* As0.28Te0.72 glass: ML-r2SCAN+D3 (remark: a learned potential made the glass) energy of formation (E_form) 0.12 eV atom⁻¹
* silicon titanium oxynitride glass (Ti/(Si+Ti) = 0.2, N/(N+O) = 0.33): ML-r²SCAN (remark: a learned potential made the glass) energy of formation (E_form) -2.24 eV atom⁻¹
* Ge0.11Sb0.19Se0.7 glass: ML-r2SCAN+D3 (remark: a learned potential made the glass) energy of formation (E_form) -0.13 eV atom⁻¹
* amorphous Al59Ta32Si9 oxide: ML-r²SCAN (remark: a learned potential made the glass) energy of formation (E_form) -3.04 eV atom⁻¹